A fitted model's guesses for known or invented materials.

When the (001) surface of LaZr in P4/mmm, No. 123 is calculated with ML-r2SCAN, the specific surface energy is 0.83 J/m^2.
We ran ML-r2SCAN on the (102) surface of PtRh5V2 in Amm2, No. 38 and found that its specific surface energy is 2.63 J/m^2.